# Properties predicted by machine learning for materials that may not exist

Formula & Space group & Theory & Poisson ratio (ν) \\
\hline
LaIn$_4$ & I4/mmm & ML-r2SCAN & 0.406 \\
LaV$_2$Sc$_4$ & I4/mmm & ML-r2SCAN & 0.276 \\